{"formula": "Zn19Si12", "sg": "C2", "xc": "ML-r2SCAN meta-GGA", "maximum plasma energy ħω_p [eV]": 3.01}
{"formula": "Ni₈MoRu₁₆W₇", "sg": "No. 123", "xc": "ML-r2SCAN meta-GGA", "maximum plasma energy ħω_p [eV]": 4.80}
{"formula": "La5Fe3Co2Ge10", "sg": "C2/m", "xc": "ML-r2SCAN meta-GGA", "maximum plasma energy ħω_p [eV]": 1.98}
{"formula": "V₄WMn₃", "sg": "No. 14", "xc": "ML-r2SCAN meta-GGA", "maximum plasma energy ħω_p [eV]": 3.66}